* monoclinic NiSb$_3$Rh$_2$Au$_3$ (C2/m, #12): ML-r²SCAN+rVV10 plasma frequency 3.99 eV
* PbTa gate on a-HfSiO$_4$, with 4.5 interfacial O atoms per nm²: ML-r2SCAN (remark: a learned potential made the glass) unrelaxed work of separation 1.12 J/m²
* monoclinic CaLaF$_5$ (C2/c, #15): ML-PBEsol+U (remark: without LO-TO splitting) highest zone-center phonon 445 cm-1
* cubic lanthanum phosphide (100) grown on trigonal CaMg$_2$Bi$_2$(0001): ML-r²SCAN+rVV10 with HSE06 band edges valence offset (film less substrate) -0.85 eV
* dimolybdenum boride contact on cadmium sulfide (0001): ML-r2SCAN interface energy 1.24 J/m²
* titanium(0001) on zinc tungstate (010) (wolframite structure): ML-r²SCAN+rVV10 with HSE06 band edges electron barrier 0.49 eV
* Zr2Be2C3 (P-3m1), (01-17) surface: ML-r2SCAN work function 3.82 eV
* monoclinic Sr$_6$Pt$_5$O$_{15}$ (C2, #5), F substituting for O: ML-HSE06 (remark: further charges may be stable) transition level above valence band (0/-1) 1.50 eV
* tetragonal MnNb$_3$CoS$_5$ (I4$_1$/a, #88): ML-r2SCAN bulk modulus 98 GPa
* orthorhombic RbGaZnS$_3$ (Cmcm, #63), 300 K: ML-r²SCAN+rVV10 isotopically pure lattice thermal conductivity 1.91 W/(m K)
* orthorhombic Ba$_6$Ca$_3$Zn$_{26}$InPt$_3$ (C222, #21): ML-r2SCAN plasma frequency 2.95 eV
* a-Nb$_{81}$Fe$_{19}$: ML-r2SCAN (remark: a learned potential made the glass; the modulus is about 15% above a fully relaxed glass's) Young's modulus 104 GPa
* monoclinic La$_5$Mg$_3$Al$_{20}$Pd$_2$ (P2$_1$, #4): ML-r2SCAN shear modulus 46.3 GPa
* BaBi$_2$O$_4$ (2L): ML-r²SCAN+rVV10 (remark: this method failed a lab check) work of separation 0.349 J/m²
* aluminum antimonide/Ge$_{0.84375}$Si$_{0.15625}$ heterojunction grown on Si(001): ML-HSE06+SOC (remark: this method failed a lab check) hole barrier from the first layer into the second 0.15 eV
* hexagonal BaSr$_6$Ta$_2$At$_3$ (P6$_3$/mmc, #194), Sr_Ta–Ta_Sr double antisite, charge: 0: ML-r2SCAN energy to exchange two nearby atoms 2.67 eV
* triclinic ZrF$_4$·3H$_2$O (P-1, #2): ML-r²SCAN+rVV10 electron effective mass 13.9 m_e
* Pt2SnO3 (P-3m1): ML-r²SCAN+rVV10 plasma frequency 3.64 eV
* orthorhombic Nb$_8$In (Fmmm, #69): ML-r2SCAN bulk modulus 166 GPa
* monoclinic LuBr$_2$Cl (110) surface (C2/m, #12): ML-r²SCAN+rVV10 surface energy 0.16 J/m2
* hafnium contact on gallium nitride (10-10): ML-r2SCAN interface energy -2.57 J/m²
* orthorhombic Sr$_7$SbTe$_5$ (Cmcm, #63): ML-r2SCAN predicted band gap 0.00 eV
* triclinic C$_8$H$_{10}$ClBiO$_3$ (P-1, #2): ML-r²SCAN+rVV10 shear modulus 7.1 GPa
* cubic Cs$_2$CaZnF$_6$ (Fm-3m, #225): ML-DD-RSH-CAM with spin-orbit coupling predicted band gap 11.21 eV
* Fm-3m Ca(100) on P63/mmc WSe2(0001): ML-r²SCAN+rVV10 with HSE06 band edges (remark: this method failed a lab check) electron barrier 0.42 eV
* hexagonal NdTi$_3$Te$_8$ (P-6m2, #187), neutral Nd-site vacancy, μ_Nd at the Nd-rich limit: ML-r2SCAN formation energy 5.30 eV
* nickel(111) on V-terminated trivanadium silicide (001) (A15 structure): ML-r²SCAN+rVV10 (remark: this method failed a lab check) work of separation 4.57 J/m²
* perovskite gadolinium scandate (001) covered by monoclinic magnesium metavanadate (001): ML-r²SCAN+rVV10 (remark: this method failed a lab check) work of separation 1.44 J/m²
* monoclinic barium calcium carbonate (BaCa(CO$_3$)$_2$) (P2$_1$, #4): ML-r²SCAN+rVV10 bulk modulus 68 GPa
* tetragonal Y$_2$Ir$_4$SnGe$_3$ (P-4m2, #115): ML-r2SCAN plasma frequency 3.83 eV
* orthorhombic La$_2$Cr$_2$Ga$_6$O$_{15}$ (211) surface (Aea2, #41): ML-r2SCAN ionization potential 5.02 eV
* rhombohedral YAl$_3$Ge$_3$ (R-3, #148): ML-r2SCAN resistivity at 300 K 66 μΩ cm